Estimates for ideal, clean interfaces

tetragonal Hf<sub>5</sub>Te<sub>4</sub>(100) with a tetragonal Y<sub>2</sub>BiO<sub>2</sub>(101) overlayer
functional: ML-estimated r2SCAN+rVV10
work of separation: 1.2 J/m²

Pnnm OsP2(010) on I-42d MgSiAs2(100)
functional: ML-estimated r2SCAN+rVV10
work of separation: 1.8 J/m²